A fitted model's guesses for real and hypothetical materials.

LiAl₅Sb₅Cl [R3m, rhombohedral] was studied in ML-r2SCAN+rVV10, where its bulk modulus equals 42.6 GPa.

Al₂Cd₂Te₄S [R3m, rhombohedral] was studied in ML-r²SCAN, where its mean lattice thermal conductivity with one isotope of each element at 300 K by the Boltzmann equation in r2SCAN equals 3.5 W/(m K).